# Machine-learning estimates for real and hypothetical materials (not first-principles results)

Calculations on a neutral La vacancy (V_{La}) in Hf4LaN (No. 74) (La-rich limit) with ML-DFT-r2SCAN yield an E_f of 2.5 eV.
With ML-r²SCAN+rVV10, we obtain for the NiTe2/1L-ZrSe3 junction a work per unit area to rigidly separate the interface of 0.4 J/m^2.
Calculations on Cs3Al3Si49Sn2Ge (No. 81) with ML-DFT-r2SCAN yield a G of 53 GPa.
Calculations on tetragonal CdZnTe2 (100) [zincblende (110)] covered by rhombohedral AlF3 (10-14), coincidence cell 2 with ML-r²SCAN+rVV10 with HSE06 band edges yield a valence-band edge of AlF3 above that of CdZnTe2 of -6.7 eV.
With ML-DFT-HSE06, we obtain for GeSi6Se12S2 (No. 82) an electronic part of the relative permittivity (εel) of 4.7.
With ML-r²SCAN+U, we obtain for the Zn–Sr antisite pair in SrZn7O12 (No. 204) (charge: 0) an energy cost of swapping two nearby atoms of 2.8 eV.
Calculations on trigonal Pd3P2S8 (0001) with a WC-type ZrTe (10-10) overlayer with ML-r²SCAN+rVV10 with HSE06 band edges (remark: this method failed a lab check) yield a ΦBn of 0.6 eV.
Calculations on Sr3Mg2O4F2 (No. 139) with ML-r²SCAN and HSE06 yield a static relative permittivity of 14.
Calculations on Th5GaSb4 (No. 87) with ML-r²SCAN+rVV10 yield a compression modulus of 84 GPa.
With ML-r²SCAN+rVV10, we obtain for Pt4GaGe3 (No. 8) a predicted energy band gap of 0.0 eV.
With ML-DFT-HSE06, we obtain for Fe4Sb2O9 (No. 55) a heat of formation of -1.6 eV atom⁻¹.
With ML-r²SCAN with HSE06 band edges, we obtain for the VSb2/InGaP2 (001) interface (remark: this method failed a lab check) a ΦBn of 0.9 eV.
With ML-DFT-r2SCAN, we obtain for the Zr3Si2/CdTe (110) interface a γ_int of 0.6 J/m^2.
With ML-DFT-r2SCAN, we obtain for amorphous aluminum hafnium scandium oxynitride (Hf/(Al+Hf+Sc) = 0.41, Sc/(Al+Hf+Sc) = 0.1, N/(N+O) = 0.47) (remark: a learned potential made the glass) a low-frequency dielectric constant of 17.
With ML-r²SCAN on a learned potential's paths, we obtain for Si vacancy hopping in Ti4SnSi3 (No. 11) (path: the easiest) a diffusion energy barrier of 0.9 eV.
Calculations on Ba at infinite dilution in Zr (No. 191) with ML-DFT-r2SCAN yield a heat of solution with respect to the pure elemental solute of 2.4 eV.